Estimates, from a fitted model

Columns: ML-estimated elastic constant C12 [GPa]; ML-estimated Young's modulus [GPa]
BaBrCl 19, 36
Ta23C6 (tantalum carbide) 160, 300
ONi2B2C 170, 250
Mg0.92Mn0.08O2H2 45, 80
Zr0.5Hf0.5C0.91 (zirconium hafnium carbide) 110, 420